Estimated by a model fitted to DFT

Formula & Symmetry & System & Theory & Remark & (+/0) donor level above the valence band [eV] \\
\hline
IGZO (InGaZnO4) & P2/m & Te–Ca complex (TeO–CaGa), an ordered alloy & ML-estimated HSE06 & shallow levels aren't counted & 1.68 \\